A fitted model's guesses for possibly hypothetical materials (not first-principles results).

| Compound | Space group | Case | Functional | Remark | Result |
|---|---|---|---|---|---|
| K5Co8S10 | P1 | S and K on each other's sites, charge: 0 | ML-r2SCAN+rVV10 | - | energy required to interchange two atoms on nearby lattice sites 2.99 eV |
| Sr$_3$Cu$_4$Ni$_6$Au | Pmma, orthorhombic | - | ML-r²SCAN | - | modulus of rigidity (G) 40.7 GPa |
| Pna2$_1$ CdP$_2$ (100)/P4$_2$/mnm GeO$_2$ (100) interface | - | - | ML-r2SCAN+rVV10 with HSE06 band edges | - | ΔE$_v$ (film relative to the substrate) 3.29 eV |
| I4/mmm In(101) on Fm-3m CoO(100) | - | - | ML-r2SCAN+rVV10 with HSE06 band edges | this method failed a lab check | n-SBH 2.00 eV |
| Ba$_4$InTaO$_8$ | Cmmm, orthorhombic | at 300 K | ML-r²SCAN | - | lattice contribution to thermal conductivity in the isotopically pure limit 3.4 W/m·K |
| Nb3Ir on In2AsP(001) | - | - | ML-r2SCAN with HSE06 band edges | this method failed a lab check | n-SBH -0.02 eV |
| boron phosphide | P6$_3$mc, hexagonal | B$_\text{i}$ | ML-HSE | further charges may be stable | charge-state transition level (+/0) referenced to the VBM 0.82 eV |
| Sc$_4$CuIn$_3$ | P4/mmm, tetragonal | - | ML-GGA-PBEsol | - | room-temperature resistivity 32.4 μΩ cm |